- ScGa on BeTe(110): ML-DFT-r2SCAN energy per unit interface area -0.34 J m-2
- film of ScIn3 on Si(001): ML-DFT-r2SCAN energy per unit interface area 0.73 J m-2